Surrogate-model predictions (not first-principles results):

tetragonal In₃BeLaBa₃Ge₂ (P4/mmm) / ML-r2SCAN meta-GGA / estimated E_g 0.00 eV